Properties predicted by machine learning (not first-principles results).

| Compound | Symmetry | Method | Remark | Result |
|---|---|---|---|---|
| CaSc2Hf3Co4Sr4Te2 | P3m1 | ML-DFT-r2SCAN | - | predicted band gap 0.00 eV |
| glassy W-Mg-O (cation ratio W:Mg = 71:29) | - | ML-r2SCAN+rVV10 | a learned potential made the glass | mass density 5.39 g/cm³ |
| Ni8H16La2O8Cr2 | P-1 | ML-r2SCAN+rVV10 | - | conduction-band effective mass 4.0 m0 |
| Cu2SnZn3 (100) surface | Cmc2_1 | ML-DFT-r2SCAN | - | surface formation energy 0.81 J/m^2 |
| Er(NO3)3 | P2_1/c | ML-r2SCAN+rVV10 | - | effective hole mass 12.5 m0 |
| magnesium orthovanadate | Cmce | ML-DFT-r2SCAN | - | static relative permittivity 8.6 |
| Zr8In14IrPt2Rh7 | Pm | ML-DFT-r2SCAN | - | plasma energy 2.61 eV |
| glassy Si34.2Ti4.2O30.8N30.8 | - | ML-r2SCAN with HSE06's shift | a learned potential made the glass; this method failed a lab check | predicted Eg (Tauc) 3.54 eV |